Crystal & Space group & Functional & Remark & Result \\
\hline
Br4 In1 Li1 O12 & P$\bar{1}$ & ML-r2SCAN+rVV10 shifted to the HSE06 gap & - & Abbe number 33.8 \\
AgTl2F3 & C2/m & ML-r2SCAN+D4 & - & mass per unit volume 8.34 g/cc \\
Ge2 Pd3 Ta3 W3 Zn2 & R$\bar{3}$m & ML-r²SCAN & - & ρ × λ (best axis) 17.8 ×10⁻¹⁶ Ω m² \\
Cs3 K1 Te2 & P$\bar{4}$m2 & ML-r²SCAN & - & Debye velocity 1.30 km/s \\
a-Al$_{0.9}$Y$_{0.1}$O$_{1.5}$ & - & ML-r2SCAN+rVV10 & a learned potential made the glass & mean bond length ⟨d⟩ 1.878 angstrom \\
Hf2 Pd1 Si3 Zn2 Zr1 & I$\bar{4}$m2 & ML-r²SCAN & - & interband ε$_{2}$ at 5 eV 11.5 \\
As4 Ba12 Pd3 Pt5 Se12 & P4mm & ML-r2SCAN+rVV10 & - & reflectivity for light of wavelength 633 nm 28.9 % \\
PmTaBr8 & P4/mmm & ML-r2SCAN+rVV10 & - & effective hole mass parallel to the ab plane 2.07 m₀ \\